Output of a DFT surrogate for materials that may not exist (not calculations)

KRa<sub>8</sub>NaAl<sub>3</sub>B<sub>3</sub>N<sub>12</sub> (P-1) by ML-DFT-r2SCAN → electron-polaron binding energy E<sub>b</sub> 74 meV
NaLi<sub>5</sub>AsP (P-3) by ML-DFT-r2SCAN → hole polaron binding energy 61 meV